Task: estimate the ML-r2SCAN+rVV10 result for Fm-3m Pd(100) on Pmn21 AgCd2GaS4(010) (remark: this method failed a lab check).
Answer: work of separation 1.8 J/m²

Q: What does ML-r2SCAN+rVV10 with HSE06 band edges give for monolayer phosphorene on ZrN(100) (remark: this method failed a lab check)?
A: The n-type barrier height is 0.1 eV.

Task: estimate the ML-r2SCAN and r2SCAN+rVV10 result for NpAgLiCl6 (P-31c, no. 163).
Answer: ε_∞ 3.6

Q: What does ML-r2SCAN+rVV10 with HSE06 band edges give for Ga(010) on Li2O(111) (antifluorite structure)?
A: The n-type barrier height is 5.3 eV.